Predictions of a model fitted to DFT for real and hypothetical materials (not calculations)

With ML-HSE06 + SOC, we obtain for the GaAs/In₀.₃₇₅Al₀.₆₂₅As₀.₅P₀.₅ heterojunction, pseudomorphic on GaAs(001) (remark: this method failed a lab check) a hole barrier from the first layer into the second of 0.50 eV.
Calculations on Ho2Mn2O7 (Fd-3m) with ML-r2SCAN+rVV10 yield a mean electron effective mass of 0.91 electron masses.
With ML-r2SCAN+rVV10, we obtain for amorphous Ag82Ta18 oxynitride with 59% N (remark: a learned potential made the glass) a Young's modulus of 69 GPa.
Calculations on the Ag(110)–monolayer BiOI interface with ML-r2SCAN+rVV10 with HSE06 band edges (remark: this method failed a lab check) yield an electron barrier of -0.61 eV.
Calculations on a BaAgSb(0001)/Rb₂Se(110) heterostructure with ML-r2SCAN+rVV10 with HSE06 band edges yield a valence offset (film less substrate) of 2.43 eV.
With ML-r2SCAN with HSE06 band edges, we obtain for a barium antisite on the germanium site (Ba_Ge) in BaGeO₃ (Pm3̄m, #221) (growth conditions most conducive to defect formation) (remark: further charges may be stable) a formation energy with Fermi level in mid gap of 6.18 eV.
Calculations on Y₄C₅(010) on a Si(110) substrate with ML-r2SCAN+rVV10 (remark: this method failed a lab check) yield a work of separation of 2.72 J/m².
With ML-r2SCAN with HSE06's shift, we obtain for amorphous Fe55Si45 oxynitride with 50% N (remark: a learned potential made the glass; this method failed a lab check) a predicted Tauc gap of 3.50 eV.
Calculations on Pt(111) on Zr-ended CaZrO3(010) (orthorhombic perovskite structure) with ML-r2SCAN+rVV10 with HSE06 band edges yield an electron barrier of 3.05 eV.
With ML-r2SCAN+rVV10 with HSE06 band edges, we obtain for P63/mmc Pt2B(0001) on F-43m ZnSe(111)A, fit 3 (remark: this method failed a lab check) an electron barrier of 1.29 eV.
With ML-r2SCAN, we obtain for the a-SiO₂/a-HfO₂ interface with B–Ge oxide interlayer (cation ratio 75:25) (remark: a learned potential made the glass; this method failed a lab check; the HfO2 is largely crystalline) a threshold shift of -0.151 V.
With ML-r2SCAN, we obtain for Mo₃MgGe₅ (molybdenum magnesium germanide) (C2, #5) a shear modulus of 113 GPa.
With an ML model of a dielectric-dependent hybrid + SOC, we obtain for the BaSn₀.₅Ge₀.₅O₃/PbZr₀.₂₅Sn₀.₇₅O₃ heterojunction, pseudomorphic on PbHf₀.₂₅Sn₀.₇₅O₃(001) (remark: this method failed a lab check) an electron barrier from the first layer into the second of 2.51 eV.
With ML-r2SCAN, we obtain for a-Si₀.₅₄Y₀.₂₄La₀.₂₂O₀.₉₆N₀.₅₄ (remark: a learned potential made the glass) a predicted gap with tail states of 3.29 eV.
Calculations on Fe₄N₃ (iron nitride) (P4̄3m, #215) with ML-r2SCAN yield a formation energy of 0.00 eV per atom.
Calculations on the PbSnO₃/BaHf₀.₅Sn₀.₅O₃ heterojunction, pseudomorphic on Ba₀.₅Sr₀.₅TiO₃(001) with an ML model of a dielectric-dependent hybrid + SOC (remark: this method failed a lab check) yield a hole barrier from the first layer into the second of 0.97 eV.
With ML-r2SCAN, we obtain for the (1 0 2) surface of Sr₄AgZn₃ intermetallic (Pmm2, #25) a work function of 2.71 eV.
With ML-HSE06, we obtain for a-Ga₁₇Ge₁₄As₄₂Te₁₅Se₁₂ (remark: a learned potential made the glass) a predicted gap without tail states of 1.67 eV.
Calculations on a-(PbO)₀.₅₄₃(Al₂O₃)₀.₁₅₆(HfO₂)₀.₃₀₁ with ML-r2SCAN with HSE06's shift (remark: a learned potential made the glass; this method failed a lab check) yield a predicted Tauc gap of 3.25 eV.
With ML-r2SCAN+rVV10, we obtain for amorphous H60Al40 oxide (remark: a learned potential made the glass) a formation energy of -2.41 eV/atom.
Calculations on 2L-TiBiS with ML-r2SCAN+rVV10 (remark: this method failed a lab check) yield a work of separation of 0.396 J/m².
With ML-HSE06, we obtain for a missing copper atom (V_Cu) in CuAl₃P₂Te₂ (P4̄m2, #115) (remark: further charges may be stable) a transition level above valence band (0/-1) of 0.09 eV.
With ML-r2SCAN, we obtain for Hf on amorphous HfSiO4 with 7 O/nm² between them (remark: a learned potential made the glass) a unrelaxed work of separation of 2.07 J/m².
With ML-r2SCAN0, we obtain for NaAg₂InF₆ (sodium silver indium fluoride) (P2₁/c, #14) a formation energy of -2.27 eV per atom.